# Neural-network predictions for real and hypothetical materials (not simulated directly)

Compound & Symmetry & Functional & Estimated bandgap energy [eV] \\
\hline
tetragonal SnGe$_2$Sb & I-42d & ML-HSE06 & 0.00 \\